Machine-learning estimates, not calculations

| crystal | symmetry | system | functional | result |
|---|---|---|---|---|
| zinc-blende SiGe | F-43m | nearest-neighbour configuration of Al at a site normally held by Si and the Be interstitial, an ordered alloy | ML-predicted HSE06 | complex binding energy, Al_Si(-1) + Be_i(0) → Al_Si–Be_i(-1) 0.13 eV |
| monoclinic HfO2 | - | complex of a Ca atom occupying a Hf site and Mn in place of one Hf atom | ML-HSE06 | binding energy of the -4 complex -0.75 eV |